# Machine-learning estimates

When V2W2O11 (space group Amm2) is calculated with ML-r2SCAN+U, the rate of change of the band gap with pressure is -32 meV/GPa. We ran ML-r2SCAN meta-GGA on Sr2ZrO3(TeO3) (space group R3) and found that its rate of change of the band gap with pressure is -54 meV/GPa.